Estimates for ideal, clean interfaces

* tetragonal Cr5B3(112)/orthorhombic Cu2CdGeS4(010): surrogate r2SCAN+rVV10 (remark: this method failed a lab check: work of separation) separation work 2.8 J/m²